- KNbO3/NaTa0.5Sb0.5O3 on NaNbO3(001): an ML model of a dielectric-dependent hybrid+SOC (remark: this method failed a lab check) conduction-band edge of NaTa0.5Sb0.5O3 above that of KNbO3 1.86 eV
- K0.5Na0.5Nb0.75Sb0.25O3/Y0.5Bi0.5ScO3 heterojunction (substrate: SrTiO3(001)): an ML model of a dielectric-dependent hybrid+SOC (remark: this method failed a lab check) conduction-band edge of Y0.5Bi0.5ScO3 above that of K0.5Na0.5Nb0.75Sb0.25O3 1.98 eV